Estimated by a model fitted to DFT

Formula & Functional & Remark & W$_{sep}$ [J/m²] \\
\hline
P6$_{3}$/mmc La (0001)/Pm-3m CoAl (110) & estimated r2SCAN+rVV10 & - & 2.87 \\
Fm-3m Ag(100) on I41md NbAs(001) & estimated r2SCAN+rVV10 & - & 2.74 \\
I4/mcm Pt$_{3}$Ge (112)/Fd-3m Ge (110) & estimated r2SCAN+rVV10 & this method failed a lab check: work of separation & 2.54 \\
P6/mmm YSi$_{2}$ (10-11)/I4/mcm Ir$_{3}$Si (110) & estimated r2SCAN+rVV10 & - & 4.97 \\
Pnma Ir$_{2}$Si (001)/I4/mmm La$_{2}$BiO$_{2}$ (101) & estimated r2SCAN+rVV10 & - & 1.92 \\
Fm-3m LaSe (100)/Pnma SrCaSn (001) & estimated r2SCAN+rVV10 & this method failed a lab check: work of separation & 0.82 \\
P6$_{3}$/mmc Zr (0001)/Cmcm NiB (111) & estimated r2SCAN+rVV10 & - & 4.35 \\
film of Ce (001) on C54-type TiSi$_{2}$ (001) & estimated r2SCAN+rVV10 & this method has passed no lab check, and failed one on pairs that react & 2.59 \\
P63/mmc Zr(0001) on Cc Ga2Se3(010) & estimated r2SCAN+rVV10 & this method failed a lab check: work of separation & 2.45 \\
P-3m1 ZrTe2(0001) on P63/mmc PtSb(10-11) & estimated r2SCAN+rVV10 & - & 0.9 \\
P-6m2 TaN (10-10)/P-3m1 Ta$_{2}$C (10-10) & estimated r2SCAN+rVV10 & - & 3.93 \\
Cmcm LaRh (010)/P6$_{3}$/mmc Ru$_{2}$B$_{3}$ (10-12) & estimated r2SCAN+rVV10 & - & 2.95 \\